# Neural-network predictions for real and hypothetical materials (not first-principles results)

With ML-r2SCAN+rVV10 with HSE06 band edges, we obtain for Fm-3m PbTe(100) on Pnma GeS(001), fit 3 a conduction band lineup (PbTe measured from GeS) of -1.1 eV. Calculations on Cs₂AsOF₅ [I4mm] with ML-r²SCAN yield a mh* (DOS) of 16 mₑ.